Surrogate-model predictions

a film of Pm3̄m Pd₃Sn (111) on Pm3̄m SrHg (111) was studied in estimated r²SCAN+rVV10, where its work per unit area to separate the interface into two free surfaces equals 2.13 J/m^2.

a film of P6/mmm BaAg₅ (101̄0) on I4/mcm TiSb₂ (101) was studied in estimated r²SCAN+rVV10, where its work per unit area to separate the interface into two free surfaces equals 1.4 J/m^2.

Within estimated r²SCAN+rVV10, a film of R3̄m Bi (0001) on Pm3̄m FeCo (110) is found to have a work per unit area to separate the interface into two free surfaces of 1.41 J/m^2.

Within estimated r²SCAN+rVV10, a film of Pm3̄m AuZn (100) on P2/c InTaO₄ (010) (remark: this method failed a lab check: work of separation) is found to have a work per unit area to separate the interface into two free surfaces of 1.63 J/m^2.

a film of Pna2₁ ZnSiN₂ (100) on R3̄m AgScO₂ (011̄2) was studied in estimated r²SCAN+rVV10, where its work per unit area to separate the interface into two free surfaces equals 1.73 J/m^2.

Within estimated r²SCAN+rVV10, a film of Pbcn FeAl₃Si₂ (001) on I4/mmm TiAl₃ (001) is found to have a work per unit area to separate the interface into two free surfaces of 3.55 J/m^2.

Within estimated r²SCAN+rVV10, a film of Fm3̄m CaS (100) on Fm3̄m RbBr (100) is found to have a work per unit area to separate the interface into two free surfaces of 0.26 J/m^2.

Within estimated r²SCAN+rVV10, Im-3m W(111) on F-43m BP(110) (remark: this method failed a lab check: work of separation) is found to have a work per unit area to separate the interface into two free surfaces of 3.11 J/m^2.

a film of R3̄m KBiS₂ (112̄0) on R3̄ BaSnF₆ (011̄2) was studied in estimated r²SCAN+rVV10, where its work per unit area to separate the interface into two free surfaces equals 0.46 J/m^2.

Within estimated r²SCAN+rVV10, Pnma TiB(101) on I4/mmm NbPd3(001) is found to have a work per unit area to separate the interface into two free surfaces of 4.91 J/m^2.

Within estimated r²SCAN+rVV10, a film of P6₃/mmc Er (0001) on Pm3̄m Ti₃InN (100) is found to have a work per unit area to separate the interface into two free surfaces of 2.96 J/m^2.

Within estimated r²SCAN+rVV10, P3121 Te(10-10) on Fm-3m KCl(110) is found to have a work per unit area to separate the interface into two free surfaces of 0.25 J/m^2.